Estimated by a model fitted to DFT

surrogate r²SCAN+rVV10 run on cubic LuRh2(110) on a cubic GaP(110) substrate (remark: this method failed a lab check: work of separation) finished: work of separation = 2.94 J/m²
surrogate r²SCAN+rVV10 run on monoclinic Hf2Te(001) on a hexagonal LaGa2(0001) substrate finished: work of separation = 1.5 J/m²
surrogate r²SCAN+rVV10 run on orthorhombic Ag2O3(010) on a monoclinic SrNb2O6(101) substrate finished: work of separation = 1.73 J/m²
surrogate r²SCAN+rVV10 run on orthorhombic Pt2Ge3(201) on a body-centered cubic Li(100) substrate finished: work of separation = 2.23 J/m²
surrogate r²SCAN+rVV10 run on Pmmn TaNi3(010) on I-43m Pd16S7(110) finished: work of separation = 4.12 J/m²
surrogate r²SCAN+rVV10 run on P4/mmm PdHg(101) on R-3m B13C2(01-15) finished: work of separation = 2.17 J/m²
surrogate r²SCAN+rVV10 run on Pm-3m NdCd(111) on P63/mmc ZrNi3(0001) finished: work of separation = 3.15 J/m²
surrogate r²SCAN+rVV10 run on anti-K2NiF4-type Ca4P2O(001) on a wurtzite-stannite Cu2ZnSiS4(110) substrate finished: work of separation = 0.79 J/m²
surrogate r²SCAN+rVV10 run on Fm-3m DyH2(110) on P21/m TaSe3(10-2) finished: work of separation = 1.5 J/m²
surrogate r²SCAN+rVV10 run on tetragonal Bi2O2Te(112) on a cubic Ge(110) substrate finished: work of separation = 0.91 J/m²
surrogate r²SCAN+rVV10 run on monoclinic Pd5B2(100) on a monoclinic Ni3Sn4(100) substrate finished: work of separation = 3.52 J/m²
surrogate r²SCAN+rVV10 run on fcc Cu(110) on a trigonal GeO2(01-11) substrate (remark: this method failed a lab check: work of separation) finished: work of separation = 2.24 J/m²
surrogate r²SCAN+rVV10 run on tetragonal HfH2(101) on an orthorhombic Pd2B(010) substrate finished: work of separation = 2.23 J/m²
surrogate r²SCAN+rVV10 run on Pbcn W2C(101) on P6/mmm ScB2(10-11) finished: work of separation = 4.21 J/m²
surrogate r²SCAN+rVV10 run on orthorhombic ZrGe2(010) on a cubic Co2MnSi(110) substrate finished: work of separation = 3.27 J/m²
surrogate r²SCAN+rVV10 run on hexagonal K3As(0001) on a cubic CeO2(111) substrate finished: work of separation = 0.65 J/m²
surrogate r²SCAN+rVV10 run on orthorhombic RuB2(110) on a hexagonal MoP(0001) substrate finished: work of separation = 5.28 J/m²
surrogate r²SCAN+rVV10 run on bct In(101) on a CsCl-type TiTc(110) substrate finished: work of separation = 2.86 J/m²
surrogate r²SCAN+rVV10 run on Sb(0001)/C49-structured TiSi2(111) interface (remark: this method has passed no lab check, and failed one on pairs that react) finished: work of separation = 0.78 J/m²
surrogate r²SCAN+rVV10 run on D88 Ti5Si3(10-10) on a D03 LaMg3(110) substrate finished: work of separation = 2.7 J/m²
surrogate r²SCAN+rVV10 run on Pm-3n Nb3Sn(110) on Ima2 Ca2Al2O5(010) (remark: this method failed a lab check: work of separation) finished: work of separation = 2.29 J/m²
surrogate r²SCAN+rVV10 run on orthorhombic Nb2C(100) on an orthorhombic SrCaGe(001) substrate (remark: this method failed a lab check: work of separation) finished: work of separation = 1.88 J/m²
surrogate r²SCAN+rVV10 run on P-3m1 Sm2O2S(01-11) on P-3m1 SrMg2As2(0001) finished: work of separation = 0.82 J/m²
surrogate r²SCAN+rVV10 run on Pm-3m HoRh(110) on Fm-3m Co2MnGe(110) finished: work of separation = 3.31 J/m²